Machine-learning estimates, not calculations

{"compound": "ZB GaAs", "system": "complex of Nb substituting for Ga and a H_i interstitial", "method": "estimated HSE06", "remark": "shallow levels aren't counted", "(+1/0) level measured from the valence band maximum [eV]": 0.92}
{"compound": "quartz-type GeO2", "system": "complex of Hf occupying one Ge site and Cd occupying one Ge site at nearest-neighbour separation", "method": "surrogate HSE06", "neutral binding energy [eV]": 0.59}